Values estimated by a neural network for known or invented materials (not calculations).

Li1 Tb1 Te2 (R-3m) by ML-r2SCAN and r2SCAN+rVV10 -> birefringence 0.277
CaZr3Si2O11 (Pnma) by ML-r2SCANh, of the electrons alone, at long wavelengths -> birefringence 0.044